Values estimated by a neural network for real and hypothetical materials (not simulated directly)

a-SiO<sub>2</sub>/a-HfO<sub>2</sub> (oxide layer: 75% Al + 25% Sc) by ML-r2SCAN (remark: a learned potential made the glass; this method failed a lab check; the HfO2 is largely crystalline) => ΔV<sub>T</sub> 0.070 V
a-SiO<sub>2</sub>/a-HfO<sub>2</sub> (oxide layer: 50% Th + 50% Ti) by ML-r2SCAN (remark: a learned potential made the glass; this method failed a lab check; the HfO2 is largely crystalline) => ΔV<sub>T</sub> -0.218 V
a-SiO<sub>2</sub>/a-HfO<sub>2</sub> (oxide layer: 50% Al + 50% U) by ML-r2SCAN (remark: a learned potential made the glass; this method failed a lab check; the HfO2 is largely crystalline) => ΔV<sub>T</sub> -0.010 V
a-SiO<sub>2</sub>/a-HfO<sub>2</sub> (oxide layer: 75% Na + 25% Sc) by ML-r2SCAN (remark: a learned potential made the glass; this method failed a lab check; the HfO2 is largely crystalline) => ΔV<sub>T</sub> -1.308 V
amorphous SiO<sub>2</sub>/HfO<sub>2</sub> interface with 10.9×10¹⁴ cations per cm² (50% Ba, 50% Tm) added as an oxide layer by ML-r2SCAN (remark: a learned potential made the glass; this method failed a lab check; the HfO2 is largely crystalline) => ΔV<sub>T</sub> -0.888 V
a-SiO<sub>2</sub>/a-HfO<sub>2</sub> (oxide layer: 50% In + 50% Ti) by ML-r2SCAN (remark: a learned potential made the glass; this method failed a lab check; the HfO2 is largely crystalline) => ΔV<sub>T</sub> -0.092 V
a-SiO<sub>2</sub>/a-HfO<sub>2</sub> (oxide layer: 75% Yb + 25% Th) by ML-r2SCAN (remark: a learned potential made the glass; this method failed a lab check; the HfO2 is largely crystalline) => ΔV<sub>T</sub> -0.271 V
a-SiO<sub>2</sub>/a-HfO<sub>2</sub> (oxide layer: 75% Ga + 25% Y) by ML-r2SCAN (remark: a learned potential made the glass; this method failed a lab check; the HfO2 is largely crystalline) => ΔV<sub>T</sub> -0.034 V